Estimated by a model fitted to DFT

When a film of ThRh$_{3}$ (100) on barium molybdate (001) is calculated with ML-predicted r2SCAN+rVV10 (remark: this method failed a lab check: work of separation), the ideal work of separation (W$_{sep}$) is 1.18 J/m².
When a film of CuNbO$_{3}$ (110) on scandium vanadate (101) is calculated with ML-predicted r2SCAN+rVV10, the ideal work of separation (W$_{sep}$) is 0.95 J/m².
We ran ML-predicted r2SCAN+rVV10 on a film of Nb$_{3}$Pt (110) on tetraindium tritelluride (010) (remark: this method failed a lab check: work of separation) and found that its ideal work of separation (W$_{sep}$) is 1.73 J/m².
When a film of copper germanide (100) on chromium dioxide (101) is calculated with ML-predicted r2SCAN+rVV10, the ideal work of separation (W$_{sep}$) is 1.62 J/m².
When a film of SRO (010) on PaAs$_{2}$ (001) is calculated with ML-predicted r2SCAN+rVV10, the ideal work of separation (W$_{sep}$) is 4.13 J/m².
We ran ML-predicted r2SCAN+rVV10 on Pnma BaH2(001) on P-6m2 InSe(0001) and found that its ideal work of separation (W$_{sep}$) is 0.38 J/m².
When I4/mmm NbPd3(112) on P4/mmm PdHg(110) is calculated with ML-predicted r2SCAN+rVV10, the ideal work of separation (W$_{sep}$) is 2.92 J/m².
When titanium (0001) in contact with Sc-terminated scandium diboride (0001) (aluminium diboride type) is calculated with ML-predicted r2SCAN+rVV10 (remark: this method has passed no lab check, and failed one on pairs that react), the separation work is 3.37 J/m².
We ran ML-predicted r2SCAN+rVV10 on a film of zinc (0001) on ScNiSb (110) (remark: this method failed a lab check: work of separation) and found that its ideal work of separation (W$_{sep}$) is 1.5 J/m².
When Fd-3m Ge(110) on F-43m TiPtGe(100) is calculated with ML-predicted r2SCAN+rVV10, the ideal work of separation (W$_{sep}$) is 2.32 J/m².
We ran ML-predicted r2SCAN+rVV10 on P63/mmc Zn(0001) on Fd-3m HfMo2(100) and found that its ideal work of separation (W$_{sep}$) is 3.37 J/m².
We ran ML-predicted r2SCAN+rVV10 on P4/mcc NbTe4(100) on P-62m Pd2Ge(10-10) and found that its ideal work of separation (W$_{sep}$) is 1.44 J/m².
When palladium (001) in contact with Zr-terminated strontium zirconate (101) (orthorhombic perovskite type) is calculated with ML-predicted r2SCAN+rVV10 (remark: this method failed a lab check: a work of adhesion's change between two substrates), the separation work is 1.5 J/m².
We ran ML-predicted r2SCAN+rVV10 on a film of discandium carbide (0001) on copper(I) bromide (110) (remark: this method failed a lab check: work of separation) and found that its ideal work of separation (W$_{sep}$) is 2.17 J/m².
When a film of CaZnF$_{4}$ (101) on MgO$_{2}$H$_{2}$ (0001) is calculated with ML-predicted r2SCAN+rVV10, the ideal work of separation (W$_{sep}$) is 0.67 J/m².
When a film of rhodium silicide (110) on hafnium disulfide (0001) is calculated with ML-predicted r2SCAN+rVV10 (remark: this method failed a lab check: work of separation), the ideal work of separation (W$_{sep}$) is 0.45 J/m².
We ran ML-predicted r2SCAN+rVV10 on I4/mmm Gd2BiO2(101) on P4/mbm Nb3B2(110) and found that its ideal work of separation (W$_{sep}$) is 2.65 J/m².
We ran ML-predicted r2SCAN+rVV10 on Pm-3m FeRh(100) on I4/mmm Bi2O2Te(103) (remark: this method failed a lab check: work of separation) and found that its ideal work of separation (W$_{sep}$) is 2.18 J/m².
We ran ML-predicted r2SCAN+rVV10 on a film of niobium arsenide (103) on thorium (110) and found that its ideal work of separation (W$_{sep}$) is 2.81 J/m².
We ran ML-predicted r2SCAN+rVV10 on a film of Pt$_{2}$Te$_{3}$ (0001) on zinc thioaluminate (110) (remark: this method failed a lab check: work of separation) and found that its ideal work of separation (W$_{sep}$) is 0.25 J/m².
When a film of tribarium silicate (112) on barium fluoride (110) is calculated with ML-predicted r2SCAN+rVV10, the ideal work of separation (W$_{sep}$) is 0.77 J/m².
When a film of thorium monotelluride (110) on Zr$_{5}$Ge$_{3}$ (10-10) is calculated with ML-predicted r2SCAN+rVV10, the ideal work of separation (W$_{sep}$) is 2.64 J/m².
We ran ML-predicted r2SCAN+rVV10 on a film of gold(I) iodide (001) on lithium sulfide (110) and found that its ideal work of separation (W$_{sep}$) is 0.21 J/m².
When a film of HfRu (110) on TbHg (111) is calculated with ML-predicted r2SCAN+rVV10, the ideal work of separation (W$_{sep}$) is 2.99 J/m².